Estimated by a model fitted to DFT

Q: What does surrogate r²SCAN+rVV10 give for BaMoO3(111) on top of InGaN2(010) [wurtzite (10-10)] (remark: this method failed a lab check: work of separation)?
A: The work of separation is 2.7 J m-2.

Q: What does surrogate r²SCAN+rVV10 give for Zr(0001)/Si-ended FeSi-structured CoSi(111) (remark: this method has passed no lab check, and failed one on pairs that react)?
A: The work of separation is 4.7 J m-2.

Task: estimate the surrogate r²SCAN+rVV10 result for ZrW2(110) on top of Ti3SiC2(0001).
Answer: work of separation 5.5 J m-2

Task: estimate the surrogate r²SCAN+rVV10 result for Ac(100) on top of Nb3Ge(100).
Answer: work of separation 2.4 J m-2